{"formula": "CdRh2Se4", "sg": "Fd-3m, #227", "case": "Fe on the Rh site", "xc": "ML-DFT-HSE06", "remark": "further charges may be stable", "(1-/0) thermodynamic transition level above the valence band edge [eV]": 0.69}
{"formula": "Ag2MgSiS4", "sg": "C2/m", "case": "Li on Mg's site", "xc": "ML-r2SCAN with HSE06 band edges", "remark": "further charges may be stable", "(1-/0) thermodynamic transition level above the valence band edge [eV]": 0.24}